Output of a DFT surrogate:

| compound | theory | remark | work of separation [J/m^2] |
|---|---|---|---|
| double-layer AgTe | ML-r²SCAN+rVV10 | this method failed a lab check | 0.366 |
| double-layer MoO2F2 | ML-r²SCAN+rVV10 | this method failed a lab check | 0.297 |
| double-layer NbRuSe4 | ML-r²SCAN+rVV10 | this method failed a lab check | 0.371 |
| double-layer LaI2 | ML-r²SCAN+rVV10 | this method failed a lab check | 0.211 |
| bilayer CuInAs2Se6 | ML-r²SCAN+rVV10 | this method failed a lab check | 0.292 |
| double-layer Zn2Ga2Se5 | ML-r²SCAN+rVV10 | this method failed a lab check | 0.307 |
| bilayer TiTeS | ML-r²SCAN+rVV10 | this method failed a lab check | 0.319 |
| double-layer Ti2AsSe2 | ML-r²SCAN+rVV10 | this method failed a lab check | 0.373 |